Estimates for ideal, clean interfaces

ML-predicted r2SCAN+rVV10 predicts that SrNbO3(100)/Pb2ZrTiO6(100) [perovskite (110)] (remark: this method failed a lab check: work of separation) has a work of separation of 2.06 J/m². ML-predicted r2SCAN+rVV10 gives Fm-3m Pt(100) on I-43d Bi4Si3O12(100) (remark: this method failed a lab check: work of separation) a work of separation of 1.54 J/m². ML-predicted r2SCAN+rVV10 predicts that WS2(0001)/Na2O(110) has a work of separation of 0.37 J/m². ML-predicted r2SCAN+rVV10 predicts that ScB12(110)/TiTc(110) has a work of separation of 5.44 J/m². ML-predicted r2SCAN+rVV10 gives BaO(100)/NaLuS2(10-14) a work of separation of 1.23 J/m². ML-predicted r2SCAN+rVV10 predicts that La(001) in contact with Ti-terminated Ti2SC(0001) (remark: this method has passed no lab check, and failed one on pairs that react) has a work of separation of 2.38 J/m². ML-predicted r2SCAN+rVV10 predicts that V6Si5(011)/MgI2(0001) (remark: this method failed a lab check: work of separation) has a work of separation of 0.42 J/m². ML-predicted r2SCAN+rVV10 gives Fm-3m La(100) on Fm-3m Ca(100) a work of separation of 1.14 J/m². ML-predicted r2SCAN+rVV10 gives Pm-3m SrMg(110) on I-42d CuInSe2(101) (remark: this method failed a lab check: work of separation) a work of separation of 1.68 J/m². ML-predicted r2SCAN+rVV10 predicts that Pt(100)/Ir2P(111) has a work of separation of 4.05 J/m². ML-predicted r2SCAN+rVV10 gives P-6m2 MoC(10-11) on I4mm BaSrTi2O6(100) [perovskite (110)] (remark: this method failed a lab check: work of separation) a work of separation of 2.17 J/m². ML-predicted r2SCAN+rVV10 gives PbSe(110)/BaZnOS(110) a work of separation of 0.92 J/m².